Estimated by a model fitted to DFT

wurtzite ZnO (space group P63mc), Ba on Zn's site next to Cl on O's site; estimated HSE06; Eb (neutral pair from neutral constituents, > 0 is attractive): 0.03 eV
wurtzite beryllia (space group P6_3mc), defect pair of a lanthanum substitutional on beryllium and interstitial chlorine; estimated HSE06 (remark: shallow levels aren't counted); trap level Et − Ev (0/2-): 8.05 eV
3C-silicon carbide (space group F-43m), phosphorus diffusing interstitially, -1 charge state; surrogate HSE06; migration barrier: 1.76 eV
ordered zincblende Si0.5Ge0.5 (space group F-43m), nickel diffusing interstitially, +1 charge state; estimated r²SCAN; migration barrier: 0.33 eV